Rough figures, taken from calculations and perturbed at random.

When Cd in Ti at 900 K is treated with approximate r²SCAN, the GB segregation energy at the energetically preferred site is about -0.51 eV.
The approximate r²SCAN data give the GB segregation energy at the energetically preferred site for the Sb impurity in Ru at T = 500 K as -0.96 eV.
We report the approximate r²SCAN GB segregation energy at the energetically preferred site for the Mg impurity in Pd at T = 650 K as -0.28 eV.
For Sc in an hcp Co matrix (T = 850 K), we find the approximate r²SCAN GB segregation energy at the energetically preferred site to be -0.8 eV.
The approximate r²SCAN number for the GB segregation energy at the energetically preferred site of the Tc impurity in Au at T = 500 K is about -0.1 eV.
Note that the approximate r²SCAN GB segregation energy at the energetically preferred site for the Fe impurity in Ru at T = 800 K is about -0.57 eV.
The entry for the Mn impurity in Al at T = 900 K records the approximate r²SCAN GB segregation energy at the energetically preferred site as about 0.0 eV.
Result for the Li impurity in Pd at T = 800 K, approximate r²SCAN level, GB segregation energy at the energetically preferred site: about -0.1 eV.
